Estimates for ideal, clean interfaces

ML-predicted r2SCAN+rVV10 predicts that the TaN(11-20) [P-62m]/Ba3MgNb2O9(01-11) [P-3m1] interface (remark: this method failed a lab check: work of separation) has a work of separation W_sep of 1.83 J m⁻².

ML-predicted r2SCAN+rVV10 gives the FeAl3Si2(001) [Pbcn]/Ni3Se2(01-12) [R32] interface a work of separation W_sep of 2.18 J m⁻².

ML-predicted r2SCAN+rVV10 gives the interface between CuPd(110) and Al2O3(0001) (corundum structure) (remark: this method failed a lab check: a work of adhesion's change between two substrates) a work of separation W_sep of 1.39 J m⁻².

ML-predicted r2SCAN+rVV10 gives the Tl(0001) [P6_3/mmc]/TlBr(100) [Pm-3m] interface (remark: this method failed a lab check: work of separation) a work of separation W_sep of 0.34 J m⁻².

ML-predicted r2SCAN+rVV10 predicts that the Zr3Ge(100) [P4_2/n]/HfW2(100) [Fd-3m] interface has a work of separation W_sep of 4.78 J m⁻².

ML-predicted r2SCAN+rVV10 predicts that the Pd(100) [Fm-3m]/Hf(10-11) [P6_3/mmc] interface has a work of separation W_sep of 5.69 J m⁻².

ML-predicted r2SCAN+rVV10 gives the HoHg(111) [Pm-3m]/TiSe(10-10) [P6_3/mmc] interface a work of separation W_sep of 1.75 J m⁻².

ML-predicted r2SCAN+rVV10 gives the interface between AgMg(110) and NbN(110) (rock salt type) (remark: this method has passed no lab check, and failed one on pairs that react) a work of separation W_sep of 2.51 J m⁻².

ML-predicted r2SCAN+rVV10 gives the Zr2Ni(211) [I4/mcm]/Nd2O2Se(0001) [P-3m1] interface (remark: this method failed a lab check: work of separation) a work of separation W_sep of 1.96 J m⁻².

ML-predicted r2SCAN+rVV10 gives the interface between Hf(0001) and SrMoO4(001) (scheelite type) (remark: this method failed a lab check: a work of adhesion's change between two substrates) a work of separation W_sep of 2.26 J m⁻².

ML-predicted r2SCAN+rVV10 predicts that the Mo3Al2C(110) [P4_132]/PtSn(10-10) [P6_3/mmc] interface has a work of separation W_sep of 2.79 J m⁻².

ML-predicted r2SCAN+rVV10 gives the SrHg(100) [Pm-3m]/Rh2S3(100) [Pbcn] interface (remark: this method failed a lab check: work of separation) a work of separation W_sep of 2.71 J m⁻².